InAs/In₀.₄₃₇₅Al₀.₅Ga₀.₀₆₂₅As heterojunction on a (110) AlSb substrate / ML-HSE06+SOC (remark: this method failed a lab check) / hole barrier from the first layer into the second layer 0.08 eV
In₀.₆₂₅Ga₀.₃₇₅As₀.₅₆₂₅P₀.₄₃₇₅/ZnₓMg₁₋ₓSe (x = 0.6875) heterojunction on a (110) Ge substrate / ML-HSE06+SOC (remark: this method failed a lab check) / hole barrier from the first layer into the second layer 1.18 eV